| Compound | Method | n-type Schottky barrier [eV] |
|---|---|---|
| Ti-terminated orthorhombic perovskite-type CaTiO3 (010)–Pt (111) interface | ML-r²SCAN+rVV10 with HSE06 band edges | 1.1 |
| La(111) on LiF(110) (rock salt structure) | ML-r²SCAN+rVV10 with HSE06 band edges | 4.4 |
| Ni(111) on BaO-ended BaSnO3(001) (cubic perovskite structure) | ML-r²SCAN+rVV10 with HSE06 band edges | -0.2 |
| olivine-type BeAl2O4 (101)–Li (110) interface | ML-r²SCAN+rVV10 with HSE06 band edges | 3.2 |
| orthorhombic perovskite-type NaTaO3 (001)–Ag (001) interface | ML-r²SCAN+rVV10 with HSE06 band edges | 0.2 |
| X1 oxyorthosilicate-type La2SiO5 (−101)–Ga (010) interface | ML-r²SCAN+rVV10 with HSE06 band edges | 2.6 |
| cuprite-type Cu2O (111)–Ni (111) interface | ML-r²SCAN+rVV10 with HSE06 band edges | 1.0 |
| pseudobrookite-type Ta3N5 (011)–Ag (111) interface | ML-r²SCAN+rVV10 with HSE06 band edges | 0.0 |
| rock salt-type SrO (001)–Au (001) interface | ML-r²SCAN+rVV10 with HSE06 band edges | 3.0 |
| zabuyelite-type Li2CO3 (001)–Co (0001) interface | ML-r²SCAN+rVV10 with HSE06 band edges | 4.3 |
| Au(111) on LaAlO3(10−14) (rhombohedral perovskite structure) | ML-r²SCAN+rVV10 with HSE06 band edges | 2.1 |
| orthorhombic perovskite-type LaInO3 (010)–Os (0001) interface | ML-r²SCAN+rVV10 with HSE06 band edges | 1.8 |
| Sr-terminated orthorhombic perovskite-type SrSnO3 (010)–TiN (001) interface | ML-r²SCAN+rVV10 with HSE06 band edges | -0.4 |
| Cr(110) on SnO2(101) (rutile structure) | ML-r²SCAN+rVV10 with HSE06 band edges | -0.4 |
| scheelite-type CaMoO4 (112)–Ir (001) interface | ML-r²SCAN+rVV10 with HSE06 band edges | 1.2 |
| Pt(111) on BaWO4(001) (scheelite structure) | ML-r²SCAN+rVV10 with HSE06 band edges | 2.9 |
| K2NiF4-type Sr2TiO4 (001)–Pd (001) interface | ML-r²SCAN+rVV10 with HSE06 band edges | 1.3 |
| Ca-terminated orthorhombic perovskite-type CaZrO3 (010)–Zn (0001) interface | ML-r²SCAN+rVV10 with HSE06 band edges | 1.9 |
| Co(0001) on LaScO3(001) (orthorhombic perovskite structure) | ML-r²SCAN+rVV10 with HSE06 band edges | 2.3 |
| Au(001) on SrF2(111) (fluorite structure) | ML-r²SCAN+rVV10 with HSE06 band edges | 4.4 |
| ZrO2 (111) (baddeleyite type)–CoAl (110) interface | ML-r²SCAN+rVV10 with HSE06 band edges | 1.3 |
| rock salt-type ScN (001)–TiN (001) interface | ML-r²SCAN+rVV10 with HSE06 band edges | -0.4 |
| scheelite-type PbWO4 (101)–Pt (111) interface | ML-r²SCAN+rVV10 with HSE06 band edges | 2.7 |
| rock salt-type KBr (001)–Cu (111) interface | ML-r²SCAN+rVV10 with HSE06 band edges | 2.4 |
| Au(001) on Sc2O3(110) (bixbyite structure) | ML-r²SCAN+rVV10 with HSE06 band edges | 3.1 |
| orthorhombic perovskite-type LaInO3 (100)–V (110) interface | ML-r²SCAN+rVV10 with HSE06 band edges | 0.6 |
| BN (110) (zinc blende type)–Sb (0001) interface | ML-r²SCAN+rVV10 with HSE06 band edges | 2.4 |
| Mo(110) on YOF(0001) (rhombohedral oxyfluoride structure) | ML-r²SCAN+rVV10 with HSE06 band edges | 2.6 |
| C (110) (diamond type)–Rh (001) interface | ML-r²SCAN+rVV10 with HSE06 band edges | 4.1 |
| sinoite-type Si2N2O (010)–Ru (0001) interface | ML-r²SCAN+rVV10 with HSE06 band edges | 4.3 |
| rock salt-type LiCl (001)–In (101) interface | ML-r²SCAN+rVV10 with HSE06 band edges | 3.6 |
| Sn-terminated orthorhombic perovskite-type CaSnO3 (010)–NiAl (110) interface | ML-r²SCAN+rVV10 with HSE06 band edges | 1.1 |